# Neural-network predictions for real and hypothetical materials (not simulated directly)

Task: estimate the ML-r²SCAN+rVV10 result for Ag2Cd7S8 (space group P-4m2).
Answer: m_e* 0.15 mₑ

Task: estimate the ML-r²SCAN+rVV10 result for RaAgInTe3 (space group P21/m).
Answer: m_e* 0.26 mₑ

Task: estimate the ML-r²SCAN+rVV10 result for TiO(CO3) (space group Aem2).
Answer: m_e* 2.2 mₑ

Q: What does ML-r²SCAN+rVV10 give for Pm3SeCl7 (space group P3m1)?
A: The m_e* is 1.4 mₑ.

Task: estimate the ML-DFT-r2SCAN result for KMg2ReN4 (space group Pmn21).
Answer: m_e* 2.5 mₑ

Q: What does ML-r²SCAN+U give for SrSb(PO4)2 (space group P1)?
A: The m_e* is 5 mₑ.

Task: estimate the ML-r²SCAN+U result for CaGd2Mg2Si3O12 (space group I41/acd).
Answer: m_e* 7 mₑ

Q: What does ML-r²SCAN+U give for MgFe2F10 (space group Pc)?
A: The m_e* is 9 mₑ.

Q: What does ML-r²SCAN+rVV10 give for SiTe2Se6 (space group R3)?
A: The m_e* is 0.6 mₑ.

Task: estimate the ML-r²SCAN+rVV10 result for C6F4PbN2O4S3 (space group P-1).
Answer: m_e* 5 mₑ

Q: What does ML-DFT-r2SCAN give for Na3SrMg2F9 (space group P-3m1)?
A: The m_e* is 0.6 mₑ.

Q: What does ML-DFT-r2SCAN give for Ba3InGa2O8 (space group C2/m)?
A: The m_e* is 4 mₑ.

Task: estimate the ML-r²SCAN+rVV10 result for Ca2Pb3SnTe6 (space group C2/m).
Answer: m_e* 0.25 mₑ

Task: estimate the ML-r²SCAN+rVV10 result for Sb2(PO4)2(P2O7) (space group P-3).
Answer: m_e* 0.8 mₑ

Task: estimate the ML-r²SCAN+rVV10 result for Ta2SiO7 (space group P2/c).
Answer: m_e* 1.2 mₑ

Task: estimate the ML-r²SCAN+rVV10 result for Ba3Zn3Ga8Te6Se12 (space group Cmc21).
Answer: m_e* 0.27 mₑ